Predictions of a model fitted to DFT (not simulated directly)

formula & symmetry & case & method & γ$_{surf}$ [J/m^2] \\
\hline
Y$_{8}$Zn$_{2}$Ni$_{10}$RuPt$_{7}$(11$\bar{2}$1) surface & P$\bar{3}$1m, no. 162 & - & ML-r²SCAN & 1.59 \\
LiCrH$_{4}$(110) surface & I4$_{1}$/amd, no. 141 & - & ML-r²SCAN & 0.53 \\
Sr2CrTaAlAs3 & P3m1 & (10-11) surface & ML-r²SCAN & 0.77 \\
Mg$_{8}$V$_{2}$W$_{4}$O$_{23}$(001) surface & P2$_{1}$/c, no. 14 & - & ML-r²SCAN & 1.22 \\
BaPdGa(201) surface & P2$_{1}$3, no. 198 & - & ML-r²SCAN & 0.72 \\
NiV$_{2}$O$_{6}$(001) surface & P2$_{1}$/c, no. 14 & - & ML-r²SCAN & 0.73 \\
Sc$_{3}$AuO(211) surface & I4/mcm, no. 140 & - & ML-r²SCAN & 1.66 \\
ScTi$_{9}$C$_{9}$(103) surface & P$\bar{1}$, no. 2 & - & ML-r²SCAN & 1.79 \\
Zr3Zn11 & Immm & (011) surface & ML-r²SCAN & 1.47 \\
TaGe$_{2}$(101) surface & I4/mmm, no. 139 & - & ML-r²SCAN & 1.58 \\
Co10InB3 & Fm-3m & (111) surface & ML-r²SCAN & 2.01 \\
Ba$_{2}$La$_{2}$Se$_{5}$(010) surface & Cmce, no. 64 & - & ML-r2SCAN+rVV10 & 0.70 \\
SrSO$_{4}$(114) surface & I4$_{1}$/a, no. 88 & - & ML-r²SCAN & 0.52 \\
Sr$_{2}$MgAlN$_{3}$(102) surface & P2$_{1}$/c, no. 14 & - & ML-r²SCAN & 1.02 \\
Y$_{8}$Ti$_{3}$Ga$_{4}$Cu$_{6}$O$_{30}$(101) surface & P2$_{1}$, no. 4 & - & ML-r2SCAN+U & 1.32 \\
ScNi$_{4}$Ag(210) surface & F$\bar{4}$3m, no. 216 & - & ML-r²SCAN & 2.12 \\
Sr$_{3}$Bi$_{2}$O(111) surface & Fm$\bar{3}$m, no. 225 & - & ML-r2SCAN+rVV10 & 0.60 \\
CaAg2Au8 & C2/m & (001) surface & ML-r²SCAN & 0.86 \\
ScAg$_{3}$In$_{2}$(100) surface & C2/c, no. 15 & - & ML-DFT-LDA & 1.06 \\
La$_{2}$IrGa$_{8}$(001) surface & P4/mmm, no. 123 & - & ML-r²SCAN & 0.88 \\
Cu14AlSi & Amm2 & (102) surface & ML-r²SCAN & 1.55 \\
Sr$_{2}$Pd$_{4}$As$_{3}$(001) surface & I$\bar{4}$m2, no. 119 & - & ML-GGA-PBEsol & 0.97 \\
LiMg$_{2}$ReN$_{4}$(120) surface & Pmn2$_{1}$, no. 31 & - & ML-r²SCAN & 1.05 \\
LaCuSb & Pnma & (001) surface & ML-r²SCAN & 0.92 \\
Mg6Sn9Bi4Sb5As6 & R3m & (13-41) surface & ML-r2SCAN+rVV10 & 0.65 \\
BiSbTeO$_{6}$(11$\bar{2}$4) surface & P$\bar{3}$1c, no. 163 & - & ML-r2SCAN+rVV10 & 0.67 \\
ZnBe3Te4 & P-43m & (210) surface & ML-r2SCAN+rVV10 & 0.75 \\
Ag2RuO4 & C2/m & (10-1) surface & ML-r²SCAN & 0.52 \\
Mn5B2 & C2/c & (20-1) surface & ML-r2SCAN+rVV10 & 2.65 \\
RaNF(10$\bar{1}$) surface & C2/m, no. 12 & - & ML-r²SCAN & 0.38 \\
ordered Cs$_{2}$Mg$_{0.125}$Cd$_{0.875}$IBr$_{3}$(11$\bar{1}$) surface & Cm, no. 8 & - & ML-r²SCAN & 0.11 \\
Ba6HfV4S6 & P-3 & (10-10) surface & ML-r2SCAN+rVV10 & 0.61 \\